Values estimated by a neural network for known or invented materials.

We ran ML-HSE on TaMn5TeAu3O12 (Cm) and found that its largest atomic moment is 4 μB.
When Li2Cu2Fe12O21 (lithium copper iron oxide) (C2/c) is calculated with ML-r²SCAN, the hole density of states mass is 4 m_e.
When MgZn2As2 (magnesium zinc arsenide) (Pnma) is calculated with ML-r²SCAN, the birefringence is 0.19.
When FeTeS (Pmn21) is calculated with ML-r2SCAN+rVV10, the Debye temperature is 457 K.
We ran ML-r²SCAN on Tm2PdAs (thulium palladium arsenide) (P2_1/m) and found that its longitudinal sound speed is 4.0 km/s.
We ran ML-r2SCAN+U on Sc2Mn3V3O13 (C2/c) (at 300 K) and found that its heat capacity weighted anharmonic linewidth percent of frequency is 2.8.
We ran ML-r²SCAN on B4Se3S3 (P-62c) and found that its elastic constant (C13) is 3 GPa.
We ran ML-r²SCAN on YAgHfS4 (yttrium silver hafnium sulfide) (Imma) and found that its Debye temperature of the mean phonon frequency is 357 K.
We ran ML-r2SCAN+rVV10 on KEuCl3 (potassium europium chloride) (Pm-3m) and found that its universal anisotropy index is 4.
When Hf4FeSn2 intermetallic (I4/mcm) is calculated with ML-r²SCAN, the size of the spin polarisation at Fermi level is 1 %.
We ran ML-r²SCAN on La3YIr8 intermetallic (R3m) and found that its volume is 19 Å³ per atom.
We ran ML-r2SCAN+rVV10 on Ti2PtSe4S2 (C2/m) and found that its permittivity at 633 nm (ε1) is 11.
We ran ML-r²SCAN on ZrNiB (zirconium nickel boride) (P-3m1) (remark: probably metallic, and in good metals electrons carry most of the heat) and found that its minimum lattice thermal conductivity is 1.3 W/(m K).
When SrCaAl intermetallic (C2/m) is calculated with ML-r²SCAN, the mean interband ε2 from 800 to 2500 nm is 29.
When LiPaCTe (R-3m) is calculated with ML-HSE, the estimated band gap with spin-orbit coupling is 0.7 eV.
When Nd4FeCoPd4Pb2 (Cmcm) is calculated with ML-r²SCAN, the sunlight absorbed by an opaque piece is 44 %.
When Re2Ga3 intermetallic (P4/m) is calculated with ML-r²SCAN, the sunlight absorbed by an opaque piece is 51 %.
We ran ML-r²SCAN on double perovskite strontium magnesium molybdenum oxide (I4/m) and found that its distance to the next conduction band is 0.5 eV.
We ran ML-r²SCAN on ScMgHfAg (P4mm) and found that its interband ε2 (0.5 eV) is 56.
We ran ML-r2SCAN+U on Bi2ZnCrO6 (bismuth zinc chromium oxide) (R3) and found that its distance to the next conduction band of its spin is 2.0 eV.
We ran ML-r2SCAN with HSE06 band edges on aluminum on the tellurium site (Al_Te) in LaCuTe2 (lanthanum copper telluride) (P2_1/c) (defect formation energy minimized over growth conditions) (remark: further charges may be stable) and found that its formation energy with Fermi level at valence band top (charge 0) is 2.9 eV.
When amorphous Ir86La14 oxide is calculated with ML-r2SCAN+rVV10 (remark: a learned potential made the glass), the mean coordination of the cations is 5.4.
When antisite molybdenum on the sulfur sublattice (Mo_S) in molybdenum tetrasulfide (P2/m) is calculated with ML-r2SCAN+rVV10 with HSE06 band edges (remark: further charges may be stable), the transition level below conduction band (0/-1) is 0.5 eV.
We ran ML-vdW-DF3-opt2 on Rb7LiZnNi7 intermetallic (Cccm) and found that its volume is 30 Å³ per atom.